# Predictions of a model fitted to DFT for materials that may not exist (not calculations)

Q: What does ML-HSE06+SOC give for Si0.8125Ge0.1875/Si0.34375Ge0.65625 on Si(001)?
A: The estimated first layer's gap is 0.98 eV.

Q: What does ML-HSE06+SOC give for Al0.875Ga0.125Sb/GaSb on InAs(001)?
A: The estimated first layer's gap is 1.35 eV.

Task: estimate the ML-HSE06+SOC result for CdS0.0625Se0.625Te0.3125/In0.6875Al0.3125As0.1875P0.8125 on InP(001).
Answer: estimated first layer's gap 0.97 eV

Q: What does ML-HSE06+SOC give for Ge$_{1-x}$Sn$_{x}$ (x = 0.0625)/ZnSe, pseudomorphic on Si(001)?
A: The estimated first layer's gap is 0.368 eV.

Q: What does ML-HSE06+SOC give for InP/In$_{0.5}$Al$_{0.0625}$Ga$_{0.4375}$As, pseudomorphic on GaAs(001)?
A: The estimated first layer's gap is 1.42 eV.

Task: estimate the ML-HSE06+SOC result for In$_{x}$Ga$_{1-x}$P (x = 0.3125)/Al$_{x}$Ga$_{1-x}$As (x = 0.125), pseudomorphic on GaAs(001).
Answer: estimated first layer's gap 1.96 eV

Task: estimate the ML-HSE06+SOC result for In$_{0.8125}$Al$_{0.1875}$As$_{0.5625}$P$_{0.4375}$/In$_{x}$Al$_{1-x}$P (x = 0.9375), pseudomorphic on InP(001).
Answer: estimated first layer's gap 1.18 eV

Task: estimate the ML-HSE06+SOC result for In$_{0.625}$Al$_{0.375}$As$_{0.25}$P$_{0.75}$/In$_{x}$Ga$_{1-x}$P (x = 0.3125), pseudomorphic on InP(001).
Answer: estimated first layer's gap 1.75 eV

Q: What does ML-HSE06+SOC give for In$_{0.75}$Al$_{0.25}$As$_{0.5625}$P$_{0.4375}$/Al$_{0.4375}$Ga$_{0.5625}$As$_{0.4375}$Sb$_{0.5625}$, pseudomorphic on InP(001)?
A: The estimated first layer's gap is 1.31 eV.

Task: estimate the ML-HSE06+SOC result for In0.125Al0.875P/GaAs0.8125P0.1875 on GaAs0.875P0.125(001).
Answer: estimated first layer's gap 2.01 eV

Task: estimate the ML-HSE06+SOC result for In$_{x}$Ga$_{1-x}$As (x = 0.5)/In$_{0.8125}$Ga$_{0.1875}$As$_{0.9375}$P$_{0.0625}$, pseudomorphic on GaAs(001).
Answer: estimated first layer's gap 0.77 eV

Task: estimate the ML-HSE06+SOC result for In$_{x}$Ga$_{1-x}$As (x = 0.8125)/Ga$_{x}$Al$_{1-x}$As (x = 0.5625), pseudomorphic on InP(001).
Answer: estimated first layer's gap 0.413 eV

Task: estimate the ML-HSE06+SOC result for Si0.75Ge0.21875Sn0.03125/Si0.6875Ge0.3125 on Si(001).
Answer: estimated first layer's gap 0.82 eV

Task: estimate the ML-HSE06+SOC result for In$_{0.5}$Ga$_{0.5}$As$_{0.3125}$P$_{0.6875}$/MgS, pseudomorphic on Ge(110).
Answer: estimated first layer's gap 1.55 eV

Task: estimate the ML-HSE06+SOC result for AlAs$_{0.1875}$P$_{0.3125}$Sb$_{0.5}$/In$_{x}$Al$_{1-x}$As (x = 0.5), pseudomorphic on InP(001).
Answer: estimated first layer's gap 1.43 eV

Task: estimate the ML-HSE06+SOC result for In$_{x}$Ga$_{1-x}$P (x = 0.25)/GaAs$_{1-x}$P$_{x}$ (x = 0.9375), pseudomorphic on GaAs(001).
Answer: estimated first layer's gap 1.92 eV

Q: What does ML-HSE06+SOC give for In$_{x}$Ga$_{1-x}$P (x = 0.5)/Hg$_{0.0625}$Zn$_{0.9375}$S$_{0.625}$Se$_{0.25}$Te$_{0.125}$, pseudomorphic on GaAs(110)?
A: The estimated first layer's gap is 1.95 eV.

Task: estimate the ML-HSE06+SOC result for Al$_{0.0625}$Ga$_{0.9375}$As$_{0.4375}$Sb$_{0.5625}$/ZnTe, pseudomorphic on AlP$_{0.25}$Sb$_{0.75}$(001).
Answer: estimated first layer's gap 0.59 eV

Q: What does ML-HSE06+SOC give for In$_{x}$Ga$_{1-x}$As (x = 0.1875)/Al$_{0.9375}$Ga$_{0.0625}$As$_{0.625}$P$_{0.375}$, pseudomorphic on GaAs(001)?
A: The estimated first layer's gap is 1.03 eV.

Task: estimate the ML-HSE06+SOC result for GaAs$_{1-x}$P$_{x}$ (x = 0.0625)/Al$_{x}$Ga$_{1-x}$As (x = 0.9375), pseudomorphic on AlAs(001).
Answer: estimated first layer's gap 1.32 eV

Q: What does ML-HSE06+SOC give for In$_{x}$Ga$_{1-x}$As (x = 0.125)/In$_{0.3125}$Ga$_{0.6875}$As$_{0.9375}$P$_{0.0625}$, pseudomorphic on In$_{0.125}$Ga$_{0.875}$As(001)?
A: The estimated first layer's gap is 1.04 eV.

Q: What does ML-HSE06+SOC give for In$_{x}$Ga$_{1-x}$P (x = 0.5625)/Al$_{x}$Ga$_{1-x}$As (x = 0.25), pseudomorphic on GaAs(001)?
A: The estimated first layer's gap is 1.86 eV.

Task: estimate the ML-HSE06+SOC result for In$_{x}$Ga$_{1-x}$Sb (x = 0.1875)/In$_{x}$Al$_{1-x}$As (x = 0.25), pseudomorphic on InP(001).
Answer: estimated first layer's gap 0.455 eV

Task: estimate the ML-HSE06+SOC result for Ge/Si$_{1-x}$Ge$_{x}$ (x = 0.96875), pseudomorphic on GaAs(110).
Answer: estimated first layer's gap 0.70 eV